Estimates, from a fitted model

# ML-estimated formation enthalpy [eV per atom]; ML-estimated Debye temperature [kelvin]
Br$_{7}$O$_{7}$Re$_{3}$, -1.0 140
BrCeO$_{4}$Rh$_{2}$, -1.9 297
Sm2W2O9, -3.0 365
CaO$_{2}$, -2.3 556
Al$_{2}$FeGe, -0.25 450
Au$_{41}$Cd$_{13}$, -0.12 162
MgN$_{3}$Pr$_{2}$, -1.4 411
Bi$_{2}$NiO$_{6}$Ti, -1.9 342